Fe3Pt on top of alumina by ML-r²SCAN (remark: a learned potential made the glass; this method failed a lab check) => effective work function 4.66 eV
largely disordered LaTc on amorphous HfO2 by ML-r²SCAN (remark: a learned potential made the glass; this method failed a lab check) => effective work function 3.34 eV
crystalline IrMo on top of zirconia, with 7 O/nm² at the interface by ML-r²SCAN (remark: a learned potential made the glass; this method failed a lab check) => effective work function 5.12 eV
crystalline Mo3PtC4 on top of silica by ML-r²SCAN (remark: a learned potential made the glass; this method failed a lab check) => effective work function 4.38 eV